Rough figures, taken from calculations and perturbed at random.

In the approximate PBE0 description of the C–Nb complex (C_{O}–Nb_{Hf}) in monoclinic HfO₂, the complex binding energy for (C_{O}–Nb_{Hf})⁻² from C_{O}⁻² + Nb_{Hf}⁰ (> 0 is attractive) is 0.73 eV.
Using approximate HSE, we find that the complex binding energy for p-type limit, EF = Ev (> 0 is attractive) for the Cl–vacancy complex (Cl_{S}–V_{W}) in tungstenite (WS₂) (P6₃/mmc) is 1.8 eV.
Property: complex binding energy for (N_{O}–Si_{Hf})⁻² from N_{O}⁻¹ + Si_{Hf}⁻¹ (> 0 is attractive); system: N on O's site next to Si on Hf's site in HfSiO4 (I41/amd); approximate PBE0 value: about 0.89 eV.
For the Cl–Cl complex (Cl_{S}–Cl_{S}) in zinc-blende ZnS (remark: the host may rearrange around Cl_S–Cl_S(0)), the complex binding energy for (Cl_{S}–Cl_{S})⁰ from Cl_{S}⁺¹ + Cl_{S}⁺¹ + 2 e⁻ (> 0 is attractive) expected from approximate HSE is 1.2 eV.
Using approximate HSE, we find that the complex binding energy for n-type limit, EF = Ec (> 0 is attractive) for the Ga–N complex (Ga_{Al}–Nᵢ) in wurtzite AlN is 0.24 eV.
For a system consisting of the W–vacancy complex (W_{In}–V_{Zn}) in monoclinic ZnGaInO₄ (P2/m, an ordered alloy) (remark: W_In(+3) may not be converged), the approximate PBE0 complex binding energy for (W_{In}–V_{Zn})⁺¹ from W_{In}⁺³ + V_{Zn}⁻² (> 0 is attractive) is about 2.56 eV.
Approximate PBE0 complex binding energy for (Hf_{In}–Hᵢ)⁺² from Hf_{In}⁺¹ + Hᵢ⁺¹ (> 0 is attractive) for the Hf–H complex (Hf_{In}–Hᵢ) in bixbyite In₂O₃: about -0.1 eV.
